crystal, symmetry, system, functional, remark, result
Mn₂Pt₉Zn, No. 123, -, ML-r2SCAN, -, "resistivity × MFP, worst axis 12 ×10⁻¹⁶ Ω m²"
Ra2Ni3F10, C2/m, -, ML-r2SCAN+U, -, highest LO phonon frequency at Γ 517 cm-1
HfTeMn, No. 186, -, ML-r2SCAN, -, E-modulus 85 GPa
Cs₂GeF₆ (cesium hexafluorogermanate), No. 186, -, ML-r2SCAN, -, E-modulus 24 GPa
Sr₃Mg₁₈Bi₆Sb₈, No. 143, -, ML-r2SCAN shifted to the HSE06 gap+SOC, -, ideal PCE at 0.5 μm absorber thickness (direct transitions only) 14 %
LiY(SO4)2, R-3, -, ML-r2SCAN+SOC, -, spin-splitting energy ΔE (VB) 0.0 meV
Ag2HgBr4, I-4, -, ML-r2SCAN+rVV10 and r2SCAN, -, absolute value of the hydrostatic piezoelectric charge coefficient 0.2 pC/N
U₃Hg₉Sb₂Te₆Cl₂₈, No. 11, -, ML-r2SCAN+rVV10 shifted to the HSE06 gap, -, zero-frequency electronic refractive index 2.1
AlAs (aluminum arsenide), No. 216, "neutral As-site vacancy, As-rich", ML-r2SCAN+rVV10, -, change in total magnetic moment 1.0 μB
SmSeF, No. 129, (101)-oriented surface, ML-r2SCAN, -, height of occupied surface states above the valence-band maximum (VBM) 0.28 eV
SnHfGe₂O₇, No. 33, -, ML-r2SCAN shifted to the HSE06 gap+SOC, -, α at 589 nm (direct transitions only) 0 per μm
FeRu₅Ga, No. 123, -, ML-r2SCAN, -, P-wave velocity V_P 5.8 km/s
CaZn₃(CO₃)₄, No. 148, -, ML-r2SCAN, -, conduction-band effective mass along c 1.9 m₀
Pn-3m SiC2N4(110) on P-3m1 Mg3Sb2(0001), -, -, ML-r2SCAN+rVV10 with HSE06 band edges, -, conduction band offset (SiC₂N₄ relative to Mg₃Sb₂) 1.8 eV
NdRuP, No. 109, -, ML-r2SCAN, -, reflectance at a wavelength of 450 nm 50 %
GeS (germanium monosulfide), No. 225, -, ML-r2SCAN+rVV10, -, predicted band-gap deformation potential dE_g/d ln V 4.5 eV
ZnPtTeO₆, No. 163, -, ML-r2SCAN+rVV10, -, atomic volume 11 Å^3/atom
AgInSnSe₄, No. 82, -, ML-r2SCAN, -, Debye temperature from the mean phonon frequency 246 K
Na2Ta2MnCoO8, R-3, -, ML-r2SCAN+U, -, phonon free energy at 200 K 48 meV per atom
N2FeAl, I4/mmm, -, ML-r2SCAN, -, spin polarization of the current 10 %
C₄H₁₆N₁₀O₆S, No. 2, -, ML-r2SCAN and r2SCAN+rVV10, -, max. polar LO freq. 3669 cm-1
Pu4AuSeS2, P2/m, -, ML-r2SCAN, -, ratio of absorption cross-section to particle volume for a small sphere suspended in water at wavelengths of 400 to 700 nm 24 μm²/μm³
Fr₂RbLaF₆, No. 225, -, ML-r2SCAN, -, energy separation between the two lowest conduction bands 1.1 eV
Sc₂Rh₂Ag₃Ge, No. 8, -, ML-r2SCAN, "probably metallic, and in good metals electrons carry most of the heat", "κ_ph,min 0.72 W/(m K)"